Within ML-r2SCAN, RbAgHfTe3 in P2_1/m, monoclinic (at T = 300 K) is found to have a lattice thermal conductivity κ_pure of isotopically pure material of 0.84 W/mK.
Within ML-r2SCAN, Nd6Sc4C3S9 in P-1, triclinic (at T = 300 K) is found to have a lattice thermal conductivity κ_pure of isotopically pure material of 2.20 W/mK.
Ca3Ce3In5As7P4 in Fd-3m, cubic (temperature: 300) was studied in ML-r2SCAN+rVV10, where its average lattice thermal conductivity κ_L at 300 K without isotope scattering (Boltzmann transport equation, r2SCAN) equals 2.46 W/mK.
Within ML-r2SCAN+U, Lu2Pt2O7 in Fd-3m (at 300 K) is found to have a lattice thermal conductivity κ_pure of isotopically pure material of 14.6 W/mK.
PbMg2(PO4)2(OH)2 in C2/m (at 300 K) was studied in ML-r2SCAN+U, where its lattice thermal conductivity κ_pure of isotopically pure material equals 2.98 W/mK.
Within ML-r2SCAN+rVV10, PbLaSn2SiP3S12 in P1, triclinic is found to have an average lattice thermal conductivity κ_L at 300 K without isotope scattering (Boltzmann transport equation, r2SCAN) of 0.57 W/mK.
Sr2TeO(PO4)2 in Cc, monoclinic (at T = 300 K) was studied in ML-r2SCAN, where its lattice thermal conductivity κ_pure of isotopically pure material equals 1.19 W/mK.
Within ML-r2SCAN, NdZr2F11 in Ibam, orthorhombic (at T = 300 K) is found to have a lattice thermal conductivity κ_pure of isotopically pure material of 1.25 W/mK.
Within ML-r2SCAN+rVV10, Sr2ZnAs2 in Imm2, orthorhombic (at T = 300 K) is found to have a lattice thermal conductivity κ_pure of isotopically pure material of 2.06 W/mK.
YGa2SbTe2S4 in P1, triclinic (temperature: 300) was studied in ML-r2SCAN+rVV10, where its average lattice thermal conductivity κ_L at 300 K without isotope scattering (Boltzmann transport equation, r2SCAN) equals 1.29 W/mK.
Within ML-r2SCAN, Na2Mg2O3 in Cmce, orthorhombic is found to have an average lattice thermal conductivity κ_L at 300 K without isotope scattering (Boltzmann transport equation, r2SCAN) of 4.5 W/mK.
Within ML-r2SCAN, ordered Cs1.5Na0.5CrO4 in P-3m1, trigonal (at T = 300 K) is found to have a lattice thermal conductivity κ_pure of isotopically pure material of 0.62 W/mK.
Within ML-r2SCAN+rVV10, magnesium gallium selenide in P-42_1m, tetragonal (at T = 300 K) is found to have a lattice thermal conductivity κ_pure of isotopically pure material of 9.0 W/mK.
Within ML-r2SCAN, Cs2PtC2 in P-3m1, trigonal is found to have an average lattice thermal conductivity κ_L at 300 K without isotope scattering (Boltzmann transport equation, r2SCAN) of 6.0 W/mK.
Y3SiBrF10 in P4_2/m, tetragonal (at T = 300 K) was studied in ML-r2SCAN+U, where its lattice thermal conductivity κ_pure of isotopically pure material equals 2.07 W/mK.
Within ML-r2SCAN, Ca3Sn3GeO8 in Pm, monoclinic is found to have an average lattice thermal conductivity κ_L at 300 K without isotope scattering (Boltzmann transport equation, r2SCAN) of 3.07 W/mK.
Within ML-r2SCAN+rVV10, CsGdTe4 in P4/nbm (at 300 K) is found to have a lattice thermal conductivity κ_pure of isotopically pure material of 1.16 W/mK.
LuY7O12 in I212121 (at 300 K) was studied in ML-r2SCAN, where its lattice thermal conductivity κ_pure of isotopically pure material equals 10.8 W/mK.
Within ML-r2SCAN, CuAlO2 in P63/mmc (temperature: 300) is found to have an average lattice thermal conductivity κ_L at 300 K without isotope scattering (Boltzmann transport equation, r2SCAN) of 65 W/mK.
KNa5AlAs3 in P-1, triclinic was studied in ML-r2SCAN+rVV10, where its average lattice thermal conductivity κ_L at 300 K without isotope scattering (Boltzmann transport equation, r2SCAN) equals 0.77 W/mK.
Within ML-r2SCAN+rVV10, Cu2CdSnTe3S in Cm (at 300 K) is found to have a lattice thermal conductivity κ_pure of isotopically pure material of 4.2 W/mK.
CeSCl in P4/nmm, tetragonal (at T = 300 K) was studied in ML-r2SCAN+rVV10, where its lattice thermal conductivity κ_pure of isotopically pure material equals 3.8 W/mK.
K2Li2B2O5 in Cmcm, orthorhombic (at T = 300 K) was studied in ML-r2SCAN, where its lattice thermal conductivity κ_pure of isotopically pure material equals 1.65 W/mK.
Within ML-r2SCAN+U, LaMnInO5 in Pmm2, orthorhombic (at T = 300 K) is found to have a lattice thermal conductivity κ_pure of isotopically pure material of 6.3 W/mK.